Estimated by a model fitted to DFT

Calculations on a hexagonal Ti(0001)/antiperovskite Ti3AlC(111) junction with ML-r²SCAN+rVV10 yield a work of separation of 5.5 J/m². Calculations on a face-centered cubic Ag(111)/orthorhombic LaFeO3(100) junction with ML-r²SCAN+rVV10 (remark: this method failed a lab check: work of separation) yield a work of separation of 0.9 J/m². With ML-r²SCAN+rVV10, we obtain for Pm-3m TmIn3(100) on Pm-3m ErMg(110) a work of separation of 2.2 J/m². Calculations on a cubic AcH2(111)/orthorhombic InPO4(001) junction with ML-r²SCAN+rVV10 (remark: this method failed a lab check: work of separation) yield a work of separation of 2.5 J/m².